| crystal | space group | system | functional | E$_{form}$ [eV] |
|---|---|---|---|---|
| ZnSe | F-43m | neutral Zn vacancy, Zn-rich | ML-r²SCAN+rVV10 | 3.74 |
| V16SiC4 | C2/m | neutral C vacancy, C-rich | ML-r²SCAN | 2.85 |
| Mg1 O21 P6 Ta2 | #14 | neutral P-site vacancy, P-rich chemical potentials | ML-r²SCAN | 11.54 |
| Nb3 S6 Ti1 | #182 | neutral S-site vacancy, S-rich chemical potentials | ML-r²SCAN | 4.04 |
| Cr1 F6 Np1 | #139 | neutral Cr-site vacancy, Cr-rich chemical potentials | ML-r²SCAN+U | 2.14 |
| InNiSe3 | P-31m | neutral Se vacancy, Se-rich | ML-r²SCAN+D4 | 1.23 |
| Mg1 Te4 Y2 | #138 | neutral Te-site vacancy, Te-rich chemical potentials | ML-r²SCAN+rVV10 | 3.51 |
| Pd3Ge | Pm-3m | neutral Ge vacancy, Ge-rich | ML-r²SCAN | 2.25 |
| Bi2 F1 In1 O4 | #123 | neutral F-site vacancy, F-rich chemical potentials | ML-r²SCAN | 4.10 |
| O24 Sn11 Sr2 | #1 | neutral O-site vacancy, O-rich chemical potentials | ML-r²SCAN | 3.48 |
| Co1 V1 W2 | #225 | neutral W-site vacancy, W-rich chemical potentials | ML-r²SCAN | 2.04 |
| SrYIn4Pt2Au4 | Cmcm | neutral Sr vacancy, Sr-rich | ML-r²SCAN | 3.49 |